Q: What does ML-DFT (r2SCAN) give for MgGe2O5 [Pbam] (at T = 300 K)?
A: The percent 4-phonon contribution to τ⁻¹ of heat-carrying phonons is 8.

Q: What does ML-r²SCAN+U give for CrMnO4 [P21/c] (at T = 300 K)?
A: The percent 4-phonon contribution to τ⁻¹ of heat-carrying phonons is 7.

Q: What does ML-r²SCAN+rVV10 give for SrAs2F12 [P-1] (at T = 300 K)?
A: The percent 4-phonon contribution to τ⁻¹ of heat-carrying phonons is 22.

Task: estimate the ML-DFT (r2SCAN) result for BaTaF7 [P21/m] (at 300 K).
Answer: percent 4-phonon contribution to τ⁻¹ of heat-carrying phonons 24

Q: What does ML-r²SCAN+rVV10 give for Na3SbSe4 [R3c] (at 300 K)?
A: The percent 4-phonon contribution to τ⁻¹ of heat-carrying phonons is 26.

Q: What does ML-DFT (r2SCAN) give for AgBTe2 [R3c] (at T = 300 K)?
A: The percent 4-phonon contribution to τ⁻¹ of heat-carrying phonons is 26.

Task: estimate the ML-DFT (r2SCAN) result for Sr4Zr3SnO12 [P-1] (at T = 300 K).
Answer: percent 4-phonon contribution to τ⁻¹ of heat-carrying phonons 11

Task: estimate the ML-DFT (r2SCAN) result for barium orthothiosilicate [Cmmm] (at T = 300 K).
Answer: percent 4-phonon contribution to τ⁻¹ of heat-carrying phonons 12

Task: estimate the ML-r²SCAN+rVV10 result for Al3Si2HgS9 [C2] (at T = 300 K).
Answer: percent 4-phonon contribution to τ⁻¹ of heat-carrying phonons 17

Task: estimate the ML-r²SCAN+rVV10 result for Ba4BiPO [Cc] (at T = 300 K).
Answer: percent 4-phonon contribution to τ⁻¹ of heat-carrying phonons 14

Task: estimate the ML-DFT (r2SCAN) result for ordered LiBTe0.8S1.2 [R3c] (at T = 300 K).
Answer: percent 4-phonon contribution to τ⁻¹ of heat-carrying phonons 15

Task: estimate the ML-DFT (r2SCAN) result for gadolinium oxysulphide [P63/mmc] (at T = 300 K).
Answer: percent 4-phonon contribution to τ⁻¹ of heat-carrying phonons 3.7

Q: What does ML-DFT (r2SCAN) give for ZnAl4As4S [R3m] (at T = 300 K)?
A: The percent 4-phonon contribution to τ⁻¹ of heat-carrying phonons is 13.

Task: estimate the ML-DFT (r2SCAN) result for Li4Al3Sn3O12Br [P-43n] (at 300 K).
Answer: percent 4-phonon contribution to τ⁻¹ of heat-carrying phonons 7

Task: estimate the ML-DFT (r2SCAN) result for Tl2ZnSiS4 [Pc] (at T = 300 K).
Answer: percent 4-phonon contribution to τ⁻¹ of heat-carrying phonons 26

Task: estimate the ML-DFT (r2SCAN) result for SrAu2Se4 [I41/a] (at T = 300 K).
Answer: percent 4-phonon contribution to τ⁻¹ of heat-carrying phonons 7